Predictions of a model fitted to DFT for materials that may not exist (not calculations).

formula & symmetry & functional & −ε$_1$/ε$_2$ at 633 nm \\
\hline
Ba$_3$Pd$_3$Ga$_8$ & Immm, no. 71 & ML-r2SCAN & 0.07 \\
BaPd6Sn4 & P6122 & ML-r2SCAN & 0.18 \\
Li$_7$MgCu$_4$Ge$_6$C & R3m, no. 160 & ML-r2SCAN+rVV10 & 0.58 \\
In$_9$Ga$_3$Cu$_2$Bi$_4$ & Cm, no. 8 & ML-r2SCAN & 0.99 \\
CaLa$_2$Mg$_3$NiAg & Amm2, no. 38 & ML-r2SCAN & 0.43 \\
Mg$_6$Au$_5$In & Immm, no. 71 & ML-r2SCAN & 2.34 \\
Ba$_{15}$Al$_6$Sb$_4$Ir$_{15}$ & P$\bar{6}$2m, no. 189 & ML-r2SCAN & 0.00 \\
Sc$_4$RuPt$_3$ & P4/mmm, no. 123 & ML-r2SCAN & 0.66 \\
MgGa$_2$Ge & P4/mmm, no. 123 & ML-r2SCAN & 1.63 \\
V3NiB5 & Cmcm & ML-r2SCAN & 0.05 \\
YAu$_2$Sn & P6$_3$/mmc, no. 194 & ML-r2SCAN & 0.06 \\
GaSb$_4$Sn$_4$ & I4/mmm, no. 139 & ML-r2SCAN & 1.12 \\
Al2Zn7Ga9Cu6 & C2/m & ML-r2SCAN & 0.83 \\
LaGa$_2$Bi & P6$_3$/mmc, no. 194 & ML-r2SCAN+rVV10 & 0.30 \\
NdZr$_3$Se$_6$ & C2/m, no. 12 & ML-r2SCAN+rVV10 & 0.00 \\
Hf$_4$AlB$_{10}$ & P6/mmm, no. 191 & ML-r2SCAN & 0.00 \\